Task: estimate the ML-r2SCAN+rVV10 with HSE06 band edges result for P63mc AlN(11-20) on P-3m1 Pr2O3(0001) (remark: 4f levels left out).
Answer: VBO (AlN − Pr2O3) 0.81 eV

Q: What does ML-r2SCAN+rVV10 with HSE06 band edges give for the NaMgAs(101)/KAgO(110) heterointerface?
A: The VBO (NaMgAs − KAgO) is 2.09 eV.

Task: estimate the ML-r2SCAN+rVV10 with HSE06 band edges result for the rhombohedral GeTe(11-20)/InP(110) heterointerface.
Answer: VBO (GeTe − InP) 0.95 eV

Task: estimate the ML-r2SCAN+rVV10 with HSE06 band edges result for P63/mmc GaSe(0001) on P2/c InNbO4(010).
Answer: VBO (GaSe − InNbO4) 2.13 eV